* trigonal Zn4InCuSnPt4 (space group P3m1): ML-r2SCAN plasma frequency 6.16 eV
* tetragonal Ba4SrCa15 (space group P4/mmm): ML-r2SCAN plasma frequency 2.04 eV
* orthorhombic Sc4ZnIn12 (space group Cmcm): ML-r2SCAN plasma frequency 3.93 eV
* cubic CuBi2O4 (space group Fd-3m): ML-r2SCAN plasma frequency 1.37 eV
* tetragonal Fe4Pd5Ag (space group P4/mmm): ML-r2SCAN plasma frequency 6.29 eV
* tetragonal Ti4PdAg (space group P4/mmm): ML-r2SCAN, from the Fermi surface mean plasma frequency 3.58 eV
* Sc2NiSn3 (space group I41/amd): ML-r2SCAN plasma frequency 3.16 eV
* orthorhombic La3Pd2Au3 (space group Cmcm): ML-r2SCAN plasma frequency 2.70 eV
* SrCuGa6 (space group P4/mmm): ML-r2SCAN plasma frequency 5.46 eV
* tetragonal SrY4Rh5 (space group P4/mmm): ML-r2SCAN plasma frequency 4.35 eV
* monoclinic CeCo2Sn2 (space group Pm): ML-r2SCAN plasma frequency 1.66 eV
* rhombohedral La2ScNi9 (space group R-3m): ML-r2SCAN plasma frequency 2.53 eV
* cubic Cu4Sc3Te6 (space group Im-3m): ML-r2SCAN+rVV10 plasma frequency 2.27 eV
* orthorhombic Rh3MnC3 (space group Cmcm): ML-r2SCAN plasma frequency 3.42 eV
* Ba2CuGa3 (space group Pmm2): ML-r2SCAN plasma frequency 3.21 eV
* tetragonal Al4RhIn3 (space group P4/mmm): ML-r2SCAN plasma frequency 6.74 eV